Machine-learning estimates, not calculations

Cmcm ScGe(010) on Im-3m Nb(110); surrogate r2SCAN+rVV10; interface separation energy: 2.7 J m-2
calcium iodide (0001)/sodium fluoride (100) interface; surrogate r2SCAN+rVV10; interface separation energy: 0.2 J m-2
indium antimonide (110)/sodium iodide (100) interface; surrogate r2SCAN+rVV10; interface separation energy: 0.2 J m-2
titanium disilicide (021) (Cmcm)/niobium-tin(110) interface; surrogate r2SCAN+rVV10; interface separation energy: 4.3 J m-2
sodium bifluoride (01-12)/ScAlCO(01-12) interface; surrogate r2SCAN+rVV10; interface separation energy: 0.8 J m-2
P-6m2 NbN(10-12) on Pm-3m TbZn(100); surrogate r2SCAN+rVV10; interface separation energy: 4.1 J m-2
dirhodium phosphide (100)/Cr5B3(101) interface; surrogate r2SCAN+rVV10; interface separation energy: 5.5 J m-2
ScNi2(110)/rubidium chloride (100) interface; surrogate r2SCAN+rVV10 (remark: this method failed a lab check: work of separation); interface separation energy: 0.6 J m-2
YbIn(110)/titanium(10-10) interface; surrogate r2SCAN+rVV10; interface separation energy: 2.8 J m-2
ruthenium aluminide (110)/nickel antimonide (10-11) interface; surrogate r2SCAN+rVV10; interface separation energy: 2.9 J m-2
Rb2PtC2(10-10)/indium(I) iodide (010) interface; surrogate r2SCAN+rVV10; interface separation energy: 0.3 J m-2
yttrium oxyfluoride (01-12)/strontium indate (100) interface; surrogate r2SCAN+rVV10; interface separation energy: 1.1 J m-2